formula & theory & unrelaxed work of adhesion [J m⁻²] \\
\hline
CoSi2 (111)/single-layer α-In2Se3 (tetrahedral In down) contact & ML-r2SCAN+rVV10 & 0.31 \\